Estimates, from a fitted model

Columns: ML-estimated total thermal conductivity [W m⁻¹ K⁻¹]; ML-estimated Debye temperature [kelvin]
NaPSe2 (P-1) | 1.6, 195
Sr2SbAsSe5 | 0.57, 204
Si0.051Sn0.969Ge0.94S2.93Se0.1 | 1.2, 216
Tl3TaS3.75Se0.25 | 0.37, 117
AgY0.86Lu0.14F4 | 1.3, 305
Li2ZrWO6 | 3.4, 496
SrCd6 | 29, 214
Li2Y2Te2As2Se5 | 0.8, 206
Sb2S0.1Se2.9 | 0.8, 174
PrTl6As3O12 | 0.9, 193
SiP2O2.4S3.6 | 3.6, 253
O2PdS6 | 5.6, 207
TlKS2 | 1.0, 179
LiTm(MoO4)2 | 2.7, 352
Li0.27InAg0.73Se2 | 0.8, 181
Tm2Mn2NiGe3 | 5.5, 322
CoBiP | 5.9, 344
CoSiSe3 | 3.8, 226
ZrS1.98Se0.02 (No. 164) | 7.2, 276
RbKZnS2 | 1.3, 227
Bi2HoNbO7 | 1.0, 323
LiYGa4Sn2O12 | 3.2, 509
TiFe2Pt | 19, 338
Mg0.06Zn0.94Se | 6.8, 273